Values estimated by a neural network for possibly hypothetical materials

- tetragonal CaPd8In4 [I4/mmm, no. 139]: ML-r²SCAN imaginary dielectric function ε2 (interband only) at 0.75 eV 47.8
- orthorhombic Ti2S [Immm, no. 71]: ML-r2SCAN+rVV10 imaginary dielectric function ε2 (interband only) at 0.75 eV 37.7
- tetragonal YPt2Al2 [P4/nmm, no. 129]: ML-r²SCAN imaginary dielectric function ε2 (interband only) at 0.75 eV 54
- monoclinic LaGa12Pd4Au3 [C2/m, no. 12]: ML-r²SCAN imaginary dielectric function ε2 (interband only) at 0.75 eV 70